All values below are estimates from a machine-learned model of what the named method would give, not calculations or measurements. Some random noise has been added.

With exchange and correlation described by ML-HSE06, the binding energy (cost of moving the two defects far apart, all species neutral) for a pair of adjacent defects in silicon comprising one B atom in an interstitial position and Al on a host lattice site is 2.3 eV.
The short answer is that the ML-HSE06 complex binding energy (sum of the two neutral formation energies minus that of the neutral pair) for the F-on-Si substitution and Ta on the Si sublattice on neighbouring sites in SiGe (F-43m) is about 1.7 eV.
For Ru at an interstitial site added to the B4V cluster in germanium, the ML-HSE06 interstitial trapping energy (energy before capture minus energy after, neutral charge states throughout) is about 4.1 eV.
In the ML-r2SCAN description of the Au(111)-on-ZrO2(001) (baddeleyite structure) interface carrying 4.3 atoms/nm² of S (remark: not checked against measurements), the relaxed adhesion energy (work per area to split the interface, minimized over which surface keeps the impurity) is 0.11 J/m2.
Question: For the Ag interstitial with vanadium substituting for Ge as its nearest neighbour in SiGe, ordered as zinc blende (the real alloy is random) (remark: all defects neutral), what is the pairwise binding energy in ML-HSE06? Answer: 2.0 eV.
With exchange and correlation described by ML-HSE06, the pairwise binding energy for a substitutional Ag atom and interstitial Zr on neighbouring sites in germanium (remark: all defects neutral) is 2.2 eV.
Q: What is the ML-r2SCAN separation energy per unit area (after relaxation, impurity kept on the side that minimizes the energy) for the CuPd(110)/X1 oxyorthosilicate-type La2SiO5(-101) stack with a sheet density of 2.8e14 C atoms per cm² between the layers (remark: not checked against measurements)? A: about 0.8 J/m².
With exchange and correlation described by ML-HSE06, the binding energy (cost of moving the two defects far apart, all species neutral) for an extra Ag atom between lattice sites as a nearest neighbour of Se on the O sublattice in rutile TiO2 is 0.8 eV.
With ML-HSE06, the pair binding energy (neutral charge states, negative if unbound) for the Al interstitial in the first coordination shell of an interstitial Cr atom in SiGe, ordered as zinc blende (the real alloy is random) is 1.16 eV.
At the ML-r2SCAN level, the bulk-to-interface segregation energy for the ScGa3 (relaxed from COD 1523115)/Si(110) heterointerface hosting one Co atom in an interstitial position (remark: an idealized interface) is -2.2 eV.
Applied to a single Pd interstitial sitting between the Rh2Ge film and the SiGe(001) surface (remark: an idealized interface), ML-r2SCAN gives the segregation energy (minimum dopant energy over interface sites minus its energy within the semiconductor) as -1.9 eV.
Q: What is the ML-HSE06 defect binding energy (pair and separate parts all uncharged, positive means bound) for the nearest-neighbour pair of Pt substituting for Ge and an interstitial Nb atom in SiGe (F-43m)? A: 2.1 eV.
In the case of the N-on-Si substitution at the Si(110) face beneath a layer of Hf (remark: an idealized interface), the segregation energy (final minus initial energy as the dopant leaves the semiconductor interior for the best interface site) from ML-r2SCAN is about -2.6 eV.
In the ML-r2SCAN description of an extra Nb atom between lattice sites at the buried interface of PtIn2-covered Ge(110) (remark: an idealized interface), the bulk-to-interface segregation energy is -2.3 eV.
With ML-HSE06, the binding energy (neutral pair relative to its separate neutral parts, positive if bound) for an extra Ti atom between lattice sites and H on the N sublattice on neighbouring sites in wurtzite GaN is about 2.1 eV.
The binding energy (cost of moving the two defects far apart, all species neutral) obtained with ML-HSE06 for the nearest-neighbour configuration of Ga substituting for Si and one Ti atom in an interstitial position in silicon is about 1.56 eV.
In ML-HSE06, the binding energy (drop in energy from two distant neutral defects to one neutral pair) associated with Ta occupying one Al site and Be occupying one Al site side by side in wurtzite AlN is about 4.7 eV.
System: a defect pair in silicon with substitutional Sc next to a single Cl interstitial; functional: ML-HSE06; neutral-pair binding energy (positive when the pair is more stable than its separate neutral parts): about 2.4 eV.
